Fe0.71Ta0.23Zr0.06 metallic glass
functional: ML-r²SCAN
remark: a learned potential made the glass; the modulus is about 15% above a fully relaxed glass's
Young's modulus: 141 GPa

amorphous silicon aluminum boron oxynitride (Al/(Si+Al+B) = 0.27, B/(Si+Al+B) = 0.26, N/(N+O) = 0.5)
functional: ML-r2SCAN+rVV10
remark: a learned potential made the glass
Young's modulus: 148 GPa

a-Ag0.05Sb0.42Se0.53
functional: ML-r2SCAN+rVV10
remark: a learned potential made the glass
Young's modulus: 21.1 GPa

a-La0.73Hf0.21Ge0.06O1.635
functional: ML-r2SCAN+rVV10
remark: a learned potential made the glass
Young's modulus: 88 GPa

amorphous Ca60Si24Mg12B4 oxide
functional: ML-r2SCAN+rVV10
remark: a learned potential made the glass
Young's modulus: 77 GPa

a-Hf0.46Y0.45Nb0.09O1.82
functional: ML-r2SCAN+rVV10
remark: a learned potential made the glass
Young's modulus: 128 GPa

amorphous In63Sb13Si12Zn12 oxide
functional: ML-r2SCAN+rVV10
remark: a learned potential made the glass
Young's modulus: 102 GPa

Ni0.42Al0.38Hf0.2 metallic glass
functional: ML-r²SCAN
remark: a learned potential made the glass; the modulus is about 15% above a fully relaxed glass's
Young's modulus: 128 GPa

Fe0.57Nb0.05B0.38 metallic glass
functional: ML-r²SCAN
remark: a learned potential made the glass; the modulus is about 15% above a fully relaxed glass's
Young's modulus: 221 GPa

a-Zn0.39Sb0.27Te0.18Se0.16
functional: ML-r2SCAN+rVV10
remark: a learned potential made the glass
Young's modulus: 39.0 GPa

a-As0.1Te0.71Se0.19
functional: ML-r2SCAN+rVV10
remark: a learned potential made the glass
Young's modulus: 18.0 GPa

amorphous Zr74As26 oxide
functional: ML-r2SCAN+rVV10
remark: a learned potential made the glass
Young's modulus: 112 GPa

amorphous Sn9Se91
functional: ML-r2SCAN+rVV10
remark: a learned potential made the glass
Young's modulus: 12.7 GPa

amorphous Si75Al19B6 oxynitride with 70% N
functional: ML-r2SCAN+rVV10
remark: a learned potential made the glass
Young's modulus: 202 GPa

amorphous Si83P17 oxynitride with 17% N
functional: ML-r2SCAN+rVV10
remark: a learned potential made the glass
Young's modulus: 86 GPa

a-Hf0.51Ta0.3La0.19O2.055
functional: ML-r2SCAN+rVV10
remark: a learned potential made the glass
Young's modulus: 115 GPa

a-Zr0.48Al0.35Y0.17O1.74
functional: ML-r2SCAN+rVV10
remark: a learned potential made the glass
Young's modulus: 138 GPa

amorphous Ag15Se51As34
functional: ML-r2SCAN+rVV10
remark: a learned potential made the glass
Young's modulus: 24.2 GPa

amorphous Cr66Ga34 oxide
functional: ML-r2SCAN+rVV10
remark: a learned potential made the glass
Young's modulus: 51.4 GPa

amorphous W88B12 oxynitride with 7% N
functional: ML-r2SCAN+rVV10
remark: a learned potential made the glass
Young's modulus: 44.2 GPa

a-Zr0.16Te0.84
functional: ML-r2SCAN+rVV10
remark: a learned potential made the glass
Young's modulus: 21.9 GPa

a-K0.65Ti0.15Nb0.12Sn0.08O1.085
functional: ML-r2SCAN+rVV10
remark: a learned potential made the glass
Young's modulus: 36.1 GPa

amorphous As22Zn12Ge9Se57
functional: ML-r2SCAN+rVV10
remark: a learned potential made the glass
Young's modulus: 20.1 GPa

a-Ti0.39Ge0.23As0.38
functional: ML-r2SCAN+rVV10
remark: a learned potential made the glass
Young's modulus: 85 GPa